Estimated by a model fitted to DFT

wurtzite gallium mononitride, (K_i–H_i) defect complex by surrogate DFT-HSE06 (remark: shallow levels aren't counted) => transition level (0/+2) above E_v 2.3 eV
diamond (carbon), (Ga_C–Cu_C) defect complex by ML-DFT-HSE06 (remark: shallow levels aren't counted) => acceptor level (-1/0) above E_v 2.32 eV
c-diindium trioxide, vanadium interstitial adjacent to a substitutional cadmium impurity at the indium site by ML-DFT-HSE06 (remark: shallow levels aren't counted) => double donor level (+1/+2) above E_v 2.46 eV
cubic yttrium sesquioxide (Ia-3), (Li_i–Lu_Y) defect complex by ML-estimated DFT-HSE06 (remark: shallow levels aren't counted) => donor level (0/+1) above E_v 5.21 eV
monoclinic hafnium(IV) oxide, (Li_i–Nb_Hf) defect complex by estimated DFT-HSE06 (remark: shallow levels aren't counted) => acceptor level (-1/0) above E_v 5.6 eV
4H-SiC (P63mc), P on Si's site next to interstitial Fe by ML-estimated DFT-HSE06 (remark: shallow levels aren't counted) => double donor level (+1/+2) above E_v 1.54 eV
rocksalt magnesium monoxide, (S_O–Ga_Mg) defect complex by ML-DFT-HSE06 (remark: shallow levels aren't counted) => transition level (+1/+3) above E_v 0.04 eV
corundum (aluminum(III) oxide), (Mn_i–Be_Al) defect complex by ML-estimated DFT-HSE06 (remark: shallow levels aren't counted) => triple donor level (+2/+3) above E_v 0.93 eV
ordered Hf0.5Zr0.5O2 (Pc), (Ta_Zr–La_Zr) defect complex, ordered alloy by surrogate DFT-HSE06 (remark: shallow levels aren't counted) => transition level (-5/-4) above E_v 5.58 eV
indium gallium zinc oxide (P2/m), (O_i–La_Ga) defect complex, ordered alloy by ML-estimated DFT-HSE06 (remark: shallow levels aren't counted) => transition level (-2/0) above E_v 2.56 eV
quartz (silicon(IV) oxide) (P3221), (Cu_i–Cr_i) defect complex by surrogate DFT-HSE06 (remark: shallow levels aren't counted) => transition level (+3/+4) above E_v 0.48 eV
elemental silicon-I, (Co_i–Pt_Si) defect complex by surrogate DFT-HSE06 (remark: shallow levels aren't counted) => donor level (0/+1) above E_v 0.48 eV
hafnium(IV) silicate (I41/amd), (F_O–Ba_Si) defect complex by estimated DFT-HSE06 (remark: shallow levels aren't counted) => double donor level (+1/+2) above E_v 0.74 eV
hexagonal lanthanum sesquioxide (P-3m1), (Ni_i–P_La) defect complex by surrogate DFT-HSE06 (remark: shallow levels aren't counted) => triple acceptor level (-3/-2) above E_v 4.71 eV
rutile SnO2 (P42/mnm), vacancy of Sn next to interstitial Cu by estimated DFT-HSE06 (remark: shallow levels aren't counted) => transition level (-1/+1) above E_v 1.31 eV
β-Ga2O3 (C2/m), C on O's site next to interstitial F by ML-DFT-HSE06 (remark: shallow levels aren't counted) => transition level (+3/+4) above E_v 1.01 eV
zinc-blende InP (F-43m), Ga on P's site next to interstitial Li by surrogate DFT-HSE06 (remark: shallow levels aren't counted) => donor level (0/+1) above E_v 0.55 eV
m-zirconium(IV) oxide, (Li_i–Hf_Zr) defect complex by surrogate DFT-HSE06 (remark: shallow levels aren't counted) => transition level (-1/+1) above E_v 5.06 eV
h-boron nitride, (Li_i–Hf_B) defect complex by estimated DFT-HSE06 (remark: shallow levels aren't counted) => acceptor level (-1/0) above E_v 5.49 eV
2H-tungsten(IV) selenide, (Mn_i–Mo_W) defect complex by surrogate DFT-HSE06 (remark: shallow levels aren't counted) => donor level (0/+1) above E_v 1.26 eV
CaF2 (Fm-3m), N on F's site next to Si on F's site by estimated DFT-HSE06 (remark: shallow levels aren't counted) => transition level (+3/+4) above E_v 3.1 eV
rutile TiO2 (P42/mnm), Si on Ti's site next to interstitial Cu by ML-predicted DFT-HSE06 (remark: shallow levels aren't counted) => triple donor level (+2/+3) above E_v 0.34 eV
3C-gallium monophosphide, (V_Ga–V_Ga) defect complex by ML-estimated DFT-HSE06 (remark: shallow levels aren't counted) => acceptor level (-1/0) above E_v 0.52 eV